Estimated by a model fitted to DFT

P2/c YTaO4(001) covered by P-4m2 InGaAs2(001) [zincblende (100)] by estimated r2SCAN+rVV10 -> separation work 0.53 J/m^2